Estimates for ideal, clean interfaces

| Compound | Theory | Remark | Work of separation [J/m²] |
|---|---|---|---|
| Fd-3m ScNi2(110) on P4/mbm Nb3Si2(110) | ML-predicted r²SCAN+rVV10 | - | 4.72 |
| Rh₂P (111)/HfSiO₄ (100) | ML-predicted r²SCAN+rVV10 | this method failed a lab check: work of separation | 0.81 |
| P42/mnm NiF2(100) on Pnma LaGaO3(001) | ML-predicted r²SCAN+rVV10 | - | 1.74 |
| Co₂MnAl (111)/Ag₂BaGeS₄ (100) | ML-predicted r²SCAN+rVV10 | this method failed a lab check: work of separation | 2.06 |